Surrogate-model predictions

Mn on Hf's site next to N on O's site in monoclinic HfO2 was studied in surrogate HSE06, where its binding energy associated with Mn_Hf(0) + N_O(-1) → Mn_Hf–N_O(-1) equals 0.52 eV.